Hi all, just a reminder that the ML-estimated bandgap of CsReSO₃ is 3.12 electron volts.